Learned estimates of DFT results:

orthorhombic Cs2ThF6 (space group Immm) / ML-DFT (r2SCAN) (remark: without LO-TO splitting) / highest zone-center phonon: 442 cm-1
Fe$_4$Ni$_2$Sb$_2$O$_{11}$ (space group P6$_3$/mmc) / ML-r2SCAN+U / hole mass: 6.7 m_e